Ra$_3$Hf$_2$O$_7$ (I4/mmm); ML-r2SCAN+U shifted to the HSE06 gap; Abbe number V$_d$: 40
Be$_{14}$H$_{22}$ (P2$_1$/c); ML-r2SCAN+rVV10 shifted to the HSE06 gap; Abbe number V$_d$: 29
Zn$_2$CdBi$_3$S$_6$I$_3$ (P2$_1$/c); ML-r2SCAN+rVV10 shifted to the HSE06 gap; Abbe number V$_d$: 7
Cs2SbO2SBr (P-3m1); ML-r2SCAN+rVV10 shifted to the HSE06 gap; Abbe number V$_d$: 26
Rb$_3$Li$_4$UNiCl$_{13}$ (P2$_1$/c); ML-r2SCAN+U shifted to the HSE06 gap; Abbe number V$_d$: 39
Zn3Al2Te6 (R3); ML-r2SCAN shifted to the HSE06 gap; Abbe number V$_d$: 9
AgRuF$_6$ (P1); ML-r2SCAN shifted to the HSE06 gap; Abbe number V$_d$: 5.6
Ag$_2$WO$_2$F$_4$ (Pbcn); ML-r2SCAN shifted to the HSE06 gap; Abbe number V$_d$: 27